Estimates, from a fitted model

For each compound: ML-estimated Debye characteristic temperature [K]; ML-estimated melting point T_m [kelvin]; ML-estimated rigidity modulus [GPa]; ML-estimated volume per atom [Å^3]
LiCoP2O7 (P21) | 531, 1207, 46, 11.14
WSe0.04O1.96 | 440, 2054, 100, 11.09
MnRhTeTi | 241, 1548, 39, 16.59
ZrTaHf | 163, 2058, 31, 21.2
Ca12Zn3Bi4Ru3O27 | 373, 1552, 46, 13.38
Pt3BaP | 182, 1678, 47, 19.33
GaTlNi2 | 280, 1107, 49, 15.70
TaSe1.3S0.7 | 202, 1511, 28, 21.2
PPt5O | 219, 1493, 56, 14.42
CeB2Ge2 | 381, 1771, 70, 15.60
YbBi0.5Sb1.5 | 179, 1278, 27, 27.8
Fe2CeGe | 304, 1496, 50, 17.24
LaMo2Ga2C | 338, 1696, 74, 16.96
Si2Ge2Ir5Rh (P4/mbm) | 282, 1645, 90, 14.02
ScB2In7 | 214, 902, 27, 20.7
CaAg2GeSe4 | 172, 1084, 14, 24.6
AgSnTb (F-43m) | 268, 1602, 43, 23.7
In15Ti2S15 | 222, 1054, 20, 23.9
Ba2CaP2 | 224, 1554, 19, 32.5
CuRbF3 | 303, 1055, 27, 14.40
Pb1.74Bi0.26Pd (I4/mcm) | 158, 774, 21, 23.5
HfAl1.09Au0.91 (P6_3/mmc) | 272, 1758, 67, 17.70
MoNbTiZrHf | 231, 1703, 41, 19.21
Zr5Ge2.7Fe0.3 | 349, 2237, 75, 19.35
Ru2La2S7 (Fd-3m) | 325, 1571, 41, 19.85
LiNaO | 631, 1261, 42, 11.00
TaSi2Rh2 | 349, 2043, 90, 14.08
InMnNd3S7 | 272, 1604, 31, 22.4
LaNi2P1.44Ge0.56 | 392, 1680, 62, 16.06
V6Ba5Na4N19 | 356, 1261, 35, 15.65
Zr2Mo4Sc3 | 270, 1725, 39, 19.71
Sr2ZnS0.9Mo0.1O6 | 390, 1481, 41, 12.61